These calculated values have been blurred a little, so none is exact

| crystal | case | method | remark | binding energy of the complex (Fermi level at the host's own trapped hole's level, energy released on pairing) [eV] |
|---|---|---|---|---|
| m-HfO₂ | complex of Cu at an interstitial site and substitutional Mg on the Hf site | approximate HSE06 hybrid DFT | the host may rearrange around Mg_Hf(+2) | -0.56 |